{"formula": "La2Sn5/O-terminated diamond(100) stack", "xc": "ML-r2SCAN with HSE06 band edges", "remark": "this method failed a lab check", "electron Schottky barrier [eV]": 4.00}